# Properties predicted by machine learning for known or invented materials (not simulated directly)

[ML-r2SCAN meta-GGA] a-Al64B28Ta8 (remark: a learned potential made the glass): density = 4.48 g/cm³
[ML-r2SCAN meta-GGA] orthorhombic TiWN2 in Pnma, (101) slab: work function = 3.42 eV